Estimates, from a fitted model

Columns: ML-estimated thermal conductivity [W/(m K)]; ML-estimated shear modulus [gigapascals]
Zr1.12Ir0.294Ni0.686Sb0.9: 6.9 68
Cs2Ti0.65Sn0.35Br6: 0.35 6.0
NaGeAsO5 (Pna21): 4.0 47.9
NaErFeSb2Se6: 0.74 18.4
As2MgSe4: 1.5 15.9
KGdSi2W2O12: 2.5 46.8
LiMnGaSe3: 1.9 17.1
PbSe0.2S0.8: 1.4 28.9
Be2AgInS4: 2.2 32.1
HfAsPt (F-43m): 4.3 54
Ti0.89Y0.11O1.926: 2.7 76
MgSc6Te2: 4.4 37.5
C10O12(SeO4)3: 2.9 9.0
Cu0.58Zn0.42SeO3: 2.2 22.2
BiGaOSe2: 1.2 22.8
MgBe2Sb2: 5.8 31.4
KMnAg5Te4: 0.29 11.2
AgSb2: 17 20.7
Cu3NbS3.56Se0.44: 2.9 26.3
GdC4ClO9 (P2/c): 3.3 18.4
BiNdNi: 2.3 42.7
CaH3C2O6: 1.9 19.5
Mg0.49Cd2.51P2: 2.3 26.9
LiGdS2: 2.1 30.1